{"compound": "Ca14Yb2Pd7Au43", "space_group": "C2/m", "method": "ML-r²SCAN", "optical dielectric constant (imaginary part, 633 nm)": 12.9}